{"formula": "La₂YGaO₆", "sg": "P2₁/c, No. 14", "xc": "ML-HSE06 hybrid DFT", "estimated band-gap energy [eV]": 6.31}
{"formula": "K₃La₂AcSe₆", "sg": "C2/m, No. 12", "xc": "ML-HSE06 hybrid DFT", "estimated band-gap energy [eV]": 3.13}
{"formula": "MgGa₂TiO₆", "sg": "P2/c, No. 13", "xc": "ML-HSE06 hybrid DFT", "estimated band-gap energy [eV]": 4.72}
{"formula": "LuO(SO₄)", "sg": "P4/nmm, No. 129", "xc": "ML-HSE06 hybrid DFT", "estimated band-gap energy [eV]": 2.84}
{"formula": "Na₂B₂S₇", "sg": "C2/c, No. 15", "xc": "ML-DD-RSH-CAM", "estimated band-gap energy [eV]": 4.54}
{"formula": "Sr4MnZn4SnO10", "sg": "Pmn21", "xc": "ML-HSE06 hybrid DFT", "estimated band-gap energy [eV]": 2.11}
{"formula": "PrAuO₂", "sg": "R3̄m, No. 166", "xc": "ML-HSE06 hybrid DFT", "remark": "4f levels left out", "estimated band-gap energy [eV]": 3.65}
{"formula": "MgGeN2", "sg": "Pmc21", "xc": "ML-evGW0", "estimated band-gap energy [eV]": 4.05}
{"formula": "CrCuF₅", "sg": "C2/c, No. 15", "xc": "ML-HSE06 hybrid DFT", "estimated band-gap energy [eV]": 3.88}
{"formula": "Rb₃InCr₂Cl₉", "sg": "P3̄m1, No. 164", "xc": "ML-HSE06 hybrid DFT", "estimated band-gap energy [eV]": 0.00}
{"formula": "Ba₃Ga₂Sb₂P₂", "sg": "P2/m, No. 10", "xc": "ML-HSE06 hybrid DFT", "estimated band-gap energy [eV]": 0.22}
{"formula": "Fr₂NaAlH₆", "sg": "Ama2, No. 40", "xc": "ML-HSE06 hybrid DFT", "estimated band-gap energy [eV]": 3.58}
{"formula": "AgPtSn2F11", "sg": "C2/m", "xc": "ML-HSE06 hybrid DFT", "estimated band-gap energy [eV]": 2.77}
{"formula": "Cu₃TaO₄", "sg": "R3̄, No. 148", "xc": "ML-HSE06 hybrid DFT", "estimated band-gap energy [eV]": 2.44}
{"formula": "NaCdBr₃", "sg": "R3̄, No. 148", "xc": "ML-HSE06 hybrid DFT", "estimated band-gap energy [eV]": 4.22}
{"formula": "LaZnCoBiO₆", "sg": "P4₁, No. 76", "xc": "ML-HSE06 hybrid DFT", "estimated band-gap energy [eV]": 1.48}
{"formula": "Pt₄BiSb", "sg": "C2/c, No. 15", "xc": "ML-HSE06 hybrid DFT", "estimated band-gap energy [eV]": 0.00}
{"formula": "Ba₂CeSnO₆", "sg": "P1̄, No. 2", "xc": "ML-HSE06 hybrid DFT", "estimated band-gap energy [eV]": 4.23}
{"formula": "BaCdSiSe4", "sg": "P-1", "xc": "ML-HSE06 hybrid DFT", "estimated band-gap energy [eV]": 2.97}
{"formula": "ordered Mg₀.₄Hg₀.₂Zn₀.₄S", "sg": "C2, No. 5", "xc": "ML-HSE06 hybrid DFT", "estimated band-gap energy [eV]": 2.97}
{"formula": "Ba2Mg7Al3P9", "sg": "C2/m", "xc": "ML-HSE06 hybrid DFT", "estimated band-gap energy [eV]": 1.73}
{"formula": "Na₃Cr₃SnS₈", "sg": "R3̄m, No. 166", "xc": "ML-HSE06 hybrid DFT", "estimated band-gap energy [eV]": 2.17}
{"formula": "LiBeBO3", "sg": "P21/c", "xc": "ML-PBE0", "estimated band-gap energy [eV]": 8.98}
{"formula": "NaMnZrS3", "sg": "Cmcm", "xc": "ML-HSE06 hybrid DFT", "estimated band-gap energy [eV]": 0.00}